Values estimated by a neural network for materials that may not exist:

Formula, Method, Remark, Separation work [J/m²]
Sc(0001) on a SnO2-terminated BaSnO₃(001) (cubic perovskite structure) substrate, ML-r2SCAN+rVV10, this method failed a lab check, 4.15
Pt(111) on V2O5(001) (shcherbinaite structure), ML-r2SCAN+rVV10, this method failed a lab check, 0.60
Na(110) on a MoB(112) (α-MoB structure) substrate, ML-r2SCAN+rVV10, this method failed a lab check, 1.43
Ir(001) on a Mo₂C(101) (ζ-Fe2N structure) substrate, ML-r2SCAN+rVV10, this method failed a lab check, 5.03